ML estimates for real and hypothetical materials (not calculations)

amorphous Ta67Bi15Zn13Al5 oxide was studied in ML-r²SCAN+rVV10 (remark: a learned potential made the glass), where its formation energy equals -2.74 eV/atom.
non-crystalline Zn46.6Ta1.9O51.5 was studied in ML-r²SCAN with HSE06's shift (remark: a learned potential made the glass; this method failed a lab check), where its estimated optical band gap (Tauc) equals 2.35 eV.
Within ML-r²SCAN with HSE06 band edges, the β-Ga2O3(100)–AuIn2 interface (remark: this method failed a lab check) is found to have an n-type barrier height of 0.42 eV.
kesterite-type copper magnesium tin selenide was studied in ML-DFT-r2SCAN, where its average lattice thermal conductivity κ_L at 300 K without isotope scattering (Boltzmann transport equation, r2SCAN) equals 4.9 W/m-K.